{"formula": "Ca2 Ir1 O6 Rh1", "sg": "C2/m, #12", "xc": "ML-DFT (r2SCAN)", "shear modulus [GPa]": 74}
{"formula": "Be2 Fe2 Ho1 Si2", "sg": "Pmma, #51", "case": "(001) face", "xc": "ML-DFT (r2SCAN)", "surface energy [J/m2]": 1.76}